Machine-learning estimates, not calculations

[surrogate r²SCAN+rVV10] Pt₂Ge(112̄1) [P6̄2m]/NiSi(111) [Pnma] stack: work of separation = 3.16 J/m²
[surrogate r²SCAN+rVV10] Rh(100) [Fm3̄m]/CdCN₂(011̄2) [R3̄m] stack (remark: this method failed a lab check: work of separation): work of separation = 1.64 J/m²
[surrogate r²SCAN+rVV10] Fm-3m SrS(100) on P4/nmm NdSF(001): work of separation = 0.43 J/m²
[surrogate r²SCAN+rVV10] I4/mcm Zr2Ni(101) on C2/m Sr2Ru3O10(100): work of separation = 4.49 J/m²
[surrogate r²SCAN+rVV10] Pt(111) [Fm3̄m]/MgPdF₆(0001) [R3̄] stack (remark: this method failed a lab check: work of separation): work of separation = 1.8 J/m²
[surrogate r²SCAN+rVV10] HfN(001) (rock salt type)/W(110) interface (remark: this method has passed no lab check, and failed one on pairs that react): work of separation = 3.83 J/m²
[surrogate r²SCAN+rVV10] Nb₂C(011) [Pnma]/CoAl(110) [Pm3̄m] stack: work of separation = 2.93 J/m²
[surrogate r²SCAN+rVV10] Cu₃Au(111) [Pm3̄m]/RuAs₂(001) [Pnnm] stack (remark: this method failed a lab check: work of separation): work of separation = 2.28 J/m²
[surrogate r²SCAN+rVV10] Sr₂Ru₃O₁₀(100) [C2/m]/FePt(001) [P4/mmm] stack: work of separation = 2.28 J/m²
[surrogate r²SCAN+rVV10] PtIn₂(111) [Fm3̄m]/LaSF(101) [P4/nmm] stack (remark: this method failed a lab check: work of separation): work of separation = 0.69 J/m²
[surrogate r²SCAN+rVV10] Co₂MnGa(110) [Fm3̄m]/Fe(100) [Im3̄m] stack: work of separation = 4.64 J/m²
[surrogate r²SCAN+rVV10] PbI₂(0001) [P6₃mc] [4H polytype]/Sr₂NI(0001) [R3̄m] stack: work of separation = 0.14 J/m²